About these data: all values are estimated by a machine-learned model of the named method and are neither calculated nor measured. Some random noise has been added.

At the estimated HSE06 level, the pairwise binding energy for the nickel adatom as a nearest neighbour of fluorine at a site normally held by Se in MoSe2 monolayer (remark: all defects neutral) is 1.12 eV.
This section concerns substitutional rhenium on the zirconium site neighboring the tantalum interstitial in baddeleyite (zirconia), whose E_b (neutral pair from neutral constituents, positive = bound) in estimated HSE06 is 5.3 eV.
In this work, the E_bind (neutral defects, energy cost of separating the pair) for the silver-tellurium pair (AgSn–TeO) in rutile stannic oxide (P42/mnm) at the estimated HSE06 level is 3.50 eV.
The entry for a pair made of the vanadium interstitial and substitutional Cr on the Ga site in zinc blende gallium antimonide (F$\bar{4}$3m) records the estimated HSE06 binding energy (positive if they attract) (between neutral defects) as about 2.24 eV.
Within the estimated HSE06 approximation, the pair binding energy (neutral pair from neutral constituents, positive if bound) for a nearest-neighbor N$_{i}$–Co$_{i}$ pair in rutile O$_2$Ti takes the value 3.1 eV.
According to estimated HSE06, the E_b (energy cost of separating the pair) for neutral defects for Ti_{Sn}-Pt_{i} in tetragonal stannous oxide equals 1.4 eV.
Using estimated HSE06, we find that the binding energy (positive if they attract) (between neutral defects) for the Sr$_{Zr}$-Vac$_{O}$ complex in HfZrO$_{4}$ (Pc, an ordered alloy) is 6.1 eV.
Q: What is the estimated HSE06 binding energy (positive if they attract) (between neutral defects) for a vacancy–Fe defect pair (V_O–Fe_Cu) in cuprite (Cu₂O)? A: 0.72 eV.
For a system consisting of As_Se-P_Se in 2H-tungsten diselenide, the estimated HSE06 association energy (isolated defects minus complex) for neutral defects is 0.0 eV.
Entry for the C–Co complex (C_i–Co_i) in 2H-WS2 (No. 194): estimated HSE06 pair binding energy for neutral defects (energy released on pairing) = 0.1 eV.
This section concerns the Al–Cu complex (Al_Zr–Cu_Zr) in monoclinic ZrO2, whose binding energy (positive if they attract) (between neutral defects) in estimated HSE06 is about -0.3 eV.
The table lists the estimated HSE06 pair binding energy for a single nickel adatom directly beside one palladium atom adsorbed on the sheet in MoSe2 monolayer (remark: all defects neutral) as 1.6 eV.
With estimated HSE06, the binding energy Eb for neutral defects (> 0 is attractive) for a vacancy of O next to interstitial Pt in theta-Al2O3 (C2/m) is 5.7 eV.
